Surrogate-model predictions for known or invented materials (not simulated directly).

When the AgTaO₃/LaGa₀.₅Al₀.₅O₃ heterojunction (substrate: PrScO₃(001)) is calculated with an ML model of a dielectric-dependent hybrid with spin–orbit coupling (remark: this method failed a lab check), the conduction band step from the first layer to the second layer is 1.58 eV.
When the (111) surface of GdScRuB6 (Pbam) is calculated with ML-r2SCAN, the electron work function is 3.73 eV.
When interstitial H in Si (Imma) is calculated with ML-r²SCAN with HSE06 band edges (remark: further charges may be stable), the (+1/0) donor level above the valence band is 0.76 eV.
When an aluminum monovacancy (VAl) in aluminium antimonide is calculated with ML-HSE06 (remark: further charges may be stable), the (0/−1) acceptor level above the valence band is 0.42 eV.
We ran ML-r²SCAN with HSE06 band edges on 6H-SiC(0001̄) covered by Ti₂Cu₃ (remark: this method failed a lab check) and found that its n-type Schottky barrier height is 0.93 eV.
We ran ML-r²SCAN with HSE06 band edges on α-Ga₂O₃(112̄0) covered by W (remark: this method failed a lab check) and found that its n-type Schottky barrier height is 0.41 eV.
When P6̄m2 LiPd(101̄0)/Pnma K₂SO₄(100) is calculated with ML-r²SCAN+rVV10 (remark: this method failed a lab check), the interface separation energy is 0.52 J m⁻².
We ran ML-r2SCAN on the (10-11) surface of La2GeSe (P63/mmc) and found that its E_surf is 0.87 J m⁻².